Estimates, from a fitted model

For each compound: ML-estimated room-temperature thermal conductivity [W/(m K)]; ML-estimated bulk modulus [GPa]; ML-estimated volume per atom [Å³]
EuSbS | 3.24 43 27.1
Sc0.3Ga0.7N | 12.8 170 12.05
BiCdK | 1.34 22 34.8
K5CsTe3 | 1.29 14 46.4
Ge3NiP4 | 8.5 90 18.66
Sr0.01Ca0.99H2O2 | 13.2 33 10.95
YIO | 3.53 38 24.0
CrFeSbAs | 7.3 80 16.71
NiK3AsCO7 (#11) | 1.43 44 14.80
Nb2PrS2F15 | 1.06 16 16.62
Tl2Pd2La | 14.6 77 22.5
LaSbPd | 1.75 77 24.9
MgTaS3 | 2.29 64 18.96
MgSnP2 | 7.8 63 24.7
Sn4Ta3BaF25 | 0.70 35 14.71
CoGe3Se7 | 1.61 28 24.7
RhKSeO | 3.14 67 18.70
CaAlSb | 3.45 43 26.9
Cs2Cu3O4 | 1.99 42 18.39
Y2ZnO4 | 6.1 140 14.17
Sr2TiW2O10 | 1.75 100 13.14
Al2Cu3Ge3O12 | 4.99 150 10.23
GaSiO3 | 16.6 120 12.02
La0.93Lu0.07BO3 | 3.08 120 12.47
SnHfAu | 12.4 120 20.1
Ni4Te3O | 13.6 72 16.88
PdHgTm4 | 6.1 73 24.9
Gd1.99Eu0.01O2Se | 5.2 110 17.93
SnZn4As4 | 1.97 64 21.6
CsErW2O8 | 2.26 100 14.19
Al2Sn2O7 | 6.7 220 10.59
NiEr6Te2 | 2.67 61 25.9